Machine-learning estimates, not calculations

compound  space group  case  method  remark  result
HfSiO4  I41/amd  interstitial C beside Mo substituting for Hf  ML-estimated HSE06  shallow levels aren't counted  transition level above valence band (-2/-3) 6.08 eV
zinc-blende SiGe  F-43m  N atom at an interstitial site paired with interstitial O, an ordered alloy  estimated HSE06  -  binding energy of the complex formed via N_i(-1) + O_i(0) → N_i–O_i(-1) 0.8 eV
monoclinic HfO2  -  niobium in place of one hafnium atom beside boron replacing a hafnium atom  ML-estimated HSE06  -  binding energy for B_Hf(-1) + Nb_Hf(-1) → B_Hf–Nb_Hf(-2) 0.09 eV
wurtzite GaN  -  H on interstitial sites in charge state -1  ML-predicted r2SCAN  -  migration barrier 1.68 eV
rock-salt MgO  -  Br on O's site next to Sn on Mg's site  surrogate HSE06  -  binding energy with pair and constituents neutral 1.1 eV
zinc-blende GaAs  -  complex of beryllium replacing a gallium atom and a tellurium atom occupying an arsenic site  surrogate HSE06  -  binding energy (positive if they attract) (between neutral defects) 1.83 eV
WC-type TaN  -  K_Ta with a neighbouring V_Ta  ML-r2SCAN  -  long-range migration barrier 3.93 eV
β-Ga2O3  -  C substituting for O as a nearest neighbour of Fe occupying one Ga site  surrogate HSE06  -  binding energy (positive if they attract) (C_O(+4) + Fe_Ga(+1) → C_O–Fe_Ga(+5)) 0.16 eV
InGaZnO4  P2/m  substitutional Sn on the Zn site adjacent to the Be_In substitutional defect, an ordered alloy  estimated HSE06  -  defect-pair binding energy for Be_In(-1) + Sn_Zn(+2) → Be_In–Sn_Zn(+1) 0.83 eV
sinoite (Si2N2O)  -  Mn on Si's site next to interstitial Cu  estimated HSE06  shallow levels aren't counted  0/-1 thermodynamic level below the CBM 3.14 eV
TiSi2  Fddd  O migration by the interstitial mechanism, C54  ML-predicted r2SCAN  -  kinetic barrier to long-range diffusion 1.07 eV
Al2O3  R-3c  interstitially diffusing Ru, q = +3, corundum  ML-r2SCAN  -  diffusion barrier 4.14 eV
A-La2O3  -  first-neighbour pair formed by Sn on the La sublattice and substitutional P on the O site  ML-predicted HSE06  shallow levels aren't counted  (+6/+4) level measured from the valence band maximum 1.92 eV
β-Si3N4  -  Ta on Si's site next to Y on Si's site  ML-HSE06  -  binding energy (positive if they attract) (Ta_Si(-1) + Y_Si(-1) → Ta_Si–Y_Si(-2)) -0.13 eV
AlAs  -  vanadium hopping between interstitial positions, singly positive  surrogate HSE06  -  migration barrier 1.11 eV
zinc-blende GaSb  F-43m  substitutional Si on the Ga sublattice beside Nb at a Ga site  surrogate HSE06  -  binding energy evaluated at mid-gap 0.03 eV
4H-SiC  -  S_Si-H_i complex  estimated HSE06  -  binding energy (positive if they attract) (S_Si(+2) + H_i(+1) → S_Si–H_i(+3)) -0.74 eV
cubic diamond (C)  -  Co at an interstitial site directly beside a single P atom replacing C  surrogate HSE06  shallow levels aren't counted  +1/0 thermodynamic level (from VBM) 2.98 eV
In2O3  Ia-3  migration of interstitial gallium, bixbyite, charge +3  ML-r2SCAN  -  migration barrier 1.02 eV
wurtzite AlN  P63mc  nearest-neighbour configuration of Mn at a site normally held by Al and Cd substituting for Al  surrogate HSE06  -  charge-conserving binding energy for Cd_Al(-1) + Mn_Al(-1) → Cd_Al–Mn_Al(-2) -0.51 eV
cubic Y2O3  Ia-3  B on Y's site next to Ge on Y's site  ML-predicted HSE06  -  energy gain upon B_Y(0) + Ge_Y(-1) → B_Y–Ge_Y(-1) 0.81 eV
GeO2  -  Pd in interstitial configuration, q = +4, rutile  ML-estimated r2SCAN  -  hopping barrier for long-range diffusion 1.95 eV
diamond-cubic Ge  Fd-3m  Ag_Ge-Mn_i pair  ML-HSE06  shallow levels aren't counted  0/-1 thermodynamic level (from VBM) 0.63 eV
HfZrO4  Pc  La_Hf-F_i complex, an ordered alloy  ML-HSE06  -  binding energy (positive if they attract) (Fermi level at the host's own trapped hole's level) 1.13 eV